Estimated by a model fitted to DFT

Crystal, Space group, System, Theory, Rate-limiting migration barrier [eV]
SiC, P63mc, "In_Si bound to a nearest-neighbour Si vacancy in the -2 charge state, 4H", ML-estimated HSE06, 3.59